Machine-learning estimates for real and hypothetical materials

crystal  space group  method  remark  result
Bi6Ca4Se19  #186  ML-r²SCAN  -  effective hole mass 2.29 mₑ
Mg14MoNi2O32Zr7  #19  ML-r²SCAN  -  shear modulus G 81 GPa
BiPo3Tm  #160  ML-G0W0 with spin-orbit coupling  4f levels left out  estimated band gap 0.45 eV
(010)-oriented As2Fe3La12N2W3 surface  #8  ML-r²SCAN  -  vacuum work function 2.67 eV
ZrO2(111) (Fm-3m)/CuInS2(101) (I-42d) interface  -  ML-r²SCAN+rVV10  this method failed a lab check  work of separation W_sep 0.69 J/m^2
crystalline Mo3NbC4/SiO2 stack  -  ML-r²SCAN  a learned potential made the glass  unrelaxed W_sep 0.54 J/m^2
(131)-oriented Er4GaS2 surface  #63  ML-r²SCAN  -  γ_surf 1.09 J/m^2
GaAs(110) (F-43m)/PtP2(110) (Pa-3) heterojunction, coincidence cell 2  -  ML-r²SCAN+rVV10 with HSE06 band edges  -  band offset VBM(film) − VBM(substrate) 0.25 eV
AlB8Mo3  #187  ML-r²SCAN  -  bulk modulus K 269 GPa
In5IrMg7ThTi  #156  ML-r²SCAN  -  Drude plasma energy ħΩ_p 2.87 eV
Ti2CCl2/Sb2Te3 monolayer contact  -  ML-r²SCAN+rVV10  -  unrelaxed work of adhesion 0.22 J/m^2
FeO8Se2  #146  ML-r²SCAN+U  -  E_f -0.78 eV atom⁻¹